Task: estimate the ML-DFT (r2SCAN) result for YIn₆ (space group P4/nbm).
Answer: reflectance (dip in reflectance) 67.5 %

Q: What does ML-DFT (r2SCAN) give for Al₂Zn₉In (space group P4/mmm)?
A: The reflectance (dip in reflectance) is 75.8 %.

Task: estimate the ML-DFT (r2SCAN) result for Sc₃Pt₄Ge₄ (space group Immm).
Answer: reflectance (dip in reflectance) 46.2 %

Q: What does ML-DFT (r2SCAN) give for ZnZr₄N₃ (space group P6₃/mmc)?
A: The reflectance (dip in reflectance) is 55.2 %.

Q: What does ML-DFT (r2SCAN) give for Ba₂Co₃ZnGe₄ (space group P4̄m2)?
A: The reflectance (dip in reflectance) is 37.9 %.

Task: estimate the ML-DFT (r2SCAN) result for Mg₂CrGa₂Pd₇Rh₈ (space group P4/mmm).
Answer: reflectance (dip in reflectance) 59.4 %

Task: estimate the ML-DFT (r2SCAN) result for Sr₃MgCu₂Bi₈Pd₂ (space group R3̄m).
Answer: reflectance (dip in reflectance) 42.1 %

Q: What does ML-DFT (r2SCAN) give for Y₂Sr₂Pt₂O (space group I4/mmm)?
A: The reflectance (dip in reflectance) is 23.3 %.

Task: estimate the ML-DFT (r2SCAN) result for Sc2MgSi (space group P4/mmm).
Answer: reflectance (dip in reflectance) 44.1 %

Task: estimate the ML-DFT (r2SCAN) result for CaRh₂GeSi (space group I4mm).
Answer: reflectance (dip in reflectance) 39.8 %

Task: estimate the ML-DFT (r2SCAN) result for Mg2Sb (space group I4/mmm).
Answer: reflectance (dip in reflectance) 48.0 %

Q: What does ML-DFT (r2SCAN) give for SiGeTe3Ru4Se3 (space group Cmmm)?
A: The reflectance (dip in reflectance) is 43.7 %.

Q: What does ML-DFT (r2SCAN) give for CaCoIn₅ (space group P4/mmm)?
A: The reflectance (dip in reflectance) is 61.8 %.

Q: What does ML-DFT (r2SCAN) give for BaSrCaSi₃Au₄ (space group Imm2)?
A: The reflectance (dip in reflectance) is 39.5 %.

Task: estimate the ML-DFT (r2SCAN) result for ScMgPtIn (space group F4̄3m).
Answer: reflectance (dip in reflectance) 35.0 %

Q: What does ML-DFT (r2SCAN) give for Ba₂In₅Sn₆MoIr₂ (space group Cmce)?
A: The reflectance (dip in reflectance) is 52.3 %.